{"formula": "trigonal Y2Bi4O9", "sg": "P-3c1, no. 165", "xc": "ML-r2SCAN shifted to the HSE06 gap", "V-number": 17}
{"formula": "La(IO3)3", "sg": "Cc", "xc": "ML-r2SCAN shifted to the HSE06 gap", "V-number": 28}
{"formula": "C20H24CuSb2O4", "sg": "P-1", "xc": "ML-r2SCAN+rVV10 shifted to the HSE06 gap", "V-number": 23}
{"formula": "monoclinic Nb2Mo2O11", "sg": "C2/m, no. 12", "xc": "ML-r2SCAN+rVV10 shifted to the HSE06 gap", "V-number": 18}